Estimates, from a fitted model

Key facts about AsHoSi [#186]
• ML-estimated lattice constant a: 3.72 ångströms
IIRC the ML-estimated a-axis lattice constant of R-3m NaTiSe2 is around 0.365 nm.